Surrogate-model predictions for known or invented materials (not simulated directly)

Task: estimate the ML-r2SCAN meta-GGA result for RbTl7U2O10 (Pm, monoclinic).
Answer: shear elastic modulus 15.4 GPa

Task: estimate the ML-r2SCAN meta-GGA result for ScRhIn4Ga (P-31m, trigonal).
Answer: shear elastic modulus 32.7 GPa

Q: What does ML-r2SCAN meta-GGA give for Be2PbGeP4 (I-4, tetragonal)?
A: The shear elastic modulus is 58 GPa.

Q: What does ML-r2SCAN meta-GGA give for Sr4RuIr2O10 (Cmc21)?
A: The shear elastic modulus is 57 GPa.

Q: What does ML-r2SCAN meta-GGA give for Rh6ZnAl5 (Cmmm, orthorhombic)?
A: The shear elastic modulus is 119 GPa.

Task: estimate the ML-r2SCAN meta-GGA result for YGaAl2 (P4/mmm, tetragonal).
Answer: shear elastic modulus 61 GPa

Q: What does ML-r2SCAN+U give for As3TiGa2(PTe4)6 (P1)?
A: The shear elastic modulus is 8.3 GPa.

Task: estimate the ML-r2SCAN+rVV10 result for Bi4SiTe7 (P-3m1, trigonal).
Answer: shear elastic modulus 21.0 GPa

Task: estimate the ML-r2SCAN meta-GGA result for Ti13Ga3Al20 (Pmmm).
Answer: shear elastic modulus 88 GPa

Q: What does ML-r2SCAN meta-GGA give for SnTaNbSe6 (P-31c, trigonal)?
A: The shear elastic modulus is 19.0 GPa.

Q: What does ML-r2SCAN meta-GGA give for ZrVPtPd (F-43m, cubic)?
A: The shear elastic modulus is 39.1 GPa.

Task: estimate the ML-r2SCAN+rVV10 result for Y5In5Pd6Ru4 (Fmmm, orthorhombic).
Answer: shear elastic modulus 42.9 GPa

Q: What does ML-r2SCAN meta-GGA give for Ti2NbSb2Ir2W (Cc, monoclinic)?
A: The shear elastic modulus is 78 GPa.

Task: estimate the ML-r2SCAN meta-GGA result for Ta2CSb2 (P-3m1).
Answer: shear elastic modulus 26.4 GPa

Task: estimate the ML-r2SCAN meta-GGA result for TaMn2B4 (Immm, orthorhombic).
Answer: shear elastic modulus 219 GPa

Task: estimate the ML-r2SCAN meta-GGA result for Ca3TaNb3N8 (R-3m, rhombohedral).
Answer: shear elastic modulus 137 GPa